These calculated values have been blurred a little, so none is exact.

Result for S_O-Li_Ga in beta-gallia (remark: Li_Ga–S_O(+4) has rearranged away from the named sites), approximate hybrid DFT (HSE06) level, ε(+4/+2) − Ev: about 2.4 eV.
Based on approximate PBE0, the ε(+3/+1) − Ev for Si_N-Mg_Si in beta-trisilicon tetranitride (P6_3/m) is estimated at 2.12 eV.
The approximate DFT (r2SCAN) result for the ε(0/-1) − Ev of As vacancy in cubic BAs (F-43m) (remark: v_As(0) can rearrange into a lower defect; v_As(-1) can rearrange into a lower defect) is 1.15 eV.
Result for V_O-S_O in α-quartz silicon dioxide (P3_221), approximate PBE0 level, ε(0/-1) − Ev: 7.91 eV.
Within the approximate PBE0 approximation, the ε(-1/-2) − Ev for Ta_Hf-La_Hf in monoclinic hafnium dioxide takes the value about 5.9 eV.
The ε(-1/-2) − Ev that approximate DFT (r2SCAN) assigns to O_F-Na_Ca in fluorite calcium difluoride is about 4.2 eV.
Entry for interstitial H next to interstitial O in cubic Y2O3 (Ia-3): approximate DFT (r2SCAN) ε(-1/-3) − Ev = about 2.94 eV.
This section concerns Zn_Al-Ti_Al in α-aluminium oxide, whose ε(+2/+1) − Ev in approximate DFT (r2SCAN) is about -0.37 eV.
The ε(-1/-2) − Ev that approximate hybrid DFT (HSE06) assigns to N on O's site next to N on O's site in Cu2O (Pn-3m) is 1.38 eV.
With exchange and correlation described by approximate hybrid DFT (HSE06), the ε(0/-2) − Ev for Sr on Hf's site next to Ti on Hf's site in HfO2 (Pca21) (remark: the host may rearrange around Sr_Hf–Ti_Hf(0)) is 1.12 eV.
In the case of V_Al-Ge_Al in w-aluminium nitride, the ε(+2/+1) − Ev from approximate PBE0 is about 0.62 eV.
Property: ε(0/-1) − Ev; system: Hf_Al-F_O in α-aluminium oxide; approximate DFT (r2SCAN) value: about 5.9 eV.
The approximate DFT (r2SCAN) functional places the ε(+6/+5) − Ev for Nb_Zr-N_O in baddeleyite (zirconium oxide) (remark: N_O–Nb_Zr(+6) may not be converged; N_O–Nb_Zr(+5) may not be converged) at 0.0 eV.
